# Output of a DFT surrogate for known or invented materials (not calculations)

crystal & symmetry & system & functional & lattice thermal conductivity κ$_L$ [W/mK] \\
\hline
Li$_4$Mg(BO$_3$)$_2$ & #58 & at a temperature of 300 K & ML-DFT (r2SCAN) & 6.3 \\
Rh$_2$HfMgSb$_2$ & I-42d, No. 122 & at 300 K & ML-DFT (r2SCAN) & 7.2 \\
Sr$_6$N$_3$Cl$_2$F & #164 & at a temperature of 300 K & ML-DFT (r2SCAN) & 2.30 \\
Sr$_6$Po$_2$Se$_3$S & #122 & at a temperature of 300 K & ML-r²SCAN+rVV10 & 2.47 \\
HgZnO2 & Pmn21 & at 300 K & ML-r²SCAN+rVV10 & 3.9 \\
Sr$_3$YPtTaO$_9$ & #12 & at a temperature of 300 K & ML-DFT (r2SCAN) & 2.85 \\
Cd$_2$Cu$_2$Ge$_2$As$_5$P$_3$ & #38 & at a temperature of 300 K & ML-DFT (r2SCAN) & 2.55 \\
Ca$_4$SiAs$_4$ & #137 & at a temperature of 300 K & ML-DFT (r2SCAN) & 3.21 \\
Rb6HgSe4 & P63mc & at 300 K & ML-r²SCAN+rVV10 & 0.49 \\
Zn$_3$VLa$_4$ & #13 & at a temperature of 300 K & ML-r²SCAN+U & 1.61 \\
YSF & #166 & at a temperature of 300 K & ML-DFT (r2SCAN) & 5.3 \\
Ba2Ce2O5 & Pbam & at 300 K & ML-r²SCAN+U & 1.58 \\
Bi$_2$TeS$_2$ & #166 & at a temperature of 300 K & ML-r²SCAN+rVV10 & 1.79 \\
In$_7$Ga$_5$S$_{18}$ & #8 & at a temperature of 300 K & ML-r²SCAN+rVV10 & 1.74 \\
La$_2$MnHgAs$_2$O$_2$ & #115 & at a temperature of 300 K & ML-DFT (r2SCAN) & 3.8 \\
Mg$_2$OSe & #59 & at a temperature of 300 K & ML-DFT (r2SCAN) & 7.4 \\
Cu$_8$V$_7$ReO$_{32}$ & #8 & at a temperature of 300 K & ML-r²SCAN+U & 2.28 \\
Ta$_3$NbCu$_{12}$Te$_8$As$_8$ & #82 & at a temperature of 300 K & ML-DFT (r2SCAN) & 3.7 \\
Ag$_2$ZrTe$_2$O & #12 & at a temperature of 300 K & ML-DFT (r2SCAN) & 0.99 \\
BiSbS2 & R3m & at 300 K & ML-r²SCAN+rVV10 & 1.31 \\
Ag$_2$FeInS$_4$ & #9 & at a temperature of 300 K & ML-DFT (r2SCAN) & 0.71 \\
La$_2$WO$_4$(TeO$_3$)$_2$ & #15 & at a temperature of 300 K & ML-r²SCAN+rVV10 & 2.17 \\
Cu$_2$FeGaS$_4$ & #121 & at a temperature of 300 K & ML-DFT (r2SCAN) & 12.5 \\
SbOF2 & C2/c & at 300 K & ML-r²SCAN+rVV10 & 2.39 \\